Machine-learning estimates, not calculations

With estimated HSE06, we obtain for the Co_C-Nb_C complex in 4H-SiC [P63mc] a stabilization energy of the pair in Co_C(0) + Nb_C(+1) → Co_C–Nb_C(+1) of 0.66 eV.
Calculations on a complex of W occupying one Al site and Mn occupying one Al site at nearest-neighbour separation in θ-Al2O3 with ML-predicted HSE06 yield an association energy for Mn_Al(-1) + W_Al(-1) → Mn_Al–W_Al(-2) of -0.09 eV.
Calculations on a W atom occupying a Ga site beside a C atom occupying a Ga site in zinc-blende GaAs with surrogate HSE06 yield a binding energy (positive if they attract) (C_Ga(0) + W_Ga(0) → C_Ga–W_Ga(0)) of 0.69 eV.
Calculations on a nearest-neighbor pair of interstitial Cu and B at a Ga site in beta-Ga2O3 [C2/m] with estimated HSE06 yield a neutral binding energy of 0.69 eV.
Calculations on a nearest-neighbor pair of an extra, interstitial cobalt atom and a carbon interstitial in wurtzite ZnO with surrogate HSE06 yield an energy lowering upon pairing, C_i(+1) + Co_i(+2) → C_i–Co_i(+3) of -0.46 eV.
With ML-HSE06, we obtain for a vacancy on the Be site beside a Si atom occupying a Be site in wurtzite BeO [P63mc] an equilibrium binding energy at mid-gap of 2.78 eV.
With ML-HSE06, we obtain for Nb replacing a Ti atom beside a Ge_Ti substitution in rutile TiO2 a charge-neutral pair binding energy of -0.05 eV.
With estimated HSE06, we obtain for P on S's site next to Te on S's site in bulk 2H-MoS2 a binding energy (positive if they attract) (between neutral defects) of 0.17 eV.
With ML-predicted HSE06, we obtain for Cl occupying one N site directly beside P on the Al sublattice in wurtzite AlN a binding energy with pair and constituents neutral of 3.32 eV.
Calculations on Ta on Zr's site next to Ta on Zr's site in monoclinic ZrO2 with surrogate HSE06 yield a binding energy (positive if they attract) (Ta_Zr(+1) + Ta_Zr(+1) → Ta_Zr–Ta_Zr(+2)) of -0.11 eV.
Calculations on Si substituting for Zn adjacent to substitutional Mn on the Zn site in zinc-blende ZnSe with surrogate HSE06 yield a binding energy of the pair in charge state +1 of 0.95 eV.
Calculations on the C_O-Li_Hf pair in HfO2 [Pca21] with ML-estimated HSE06 yield an energy lowering upon pairing, C_O(+3) + Li_Hf(-3) → C_O–Li_Hf(0) of 3.44 eV.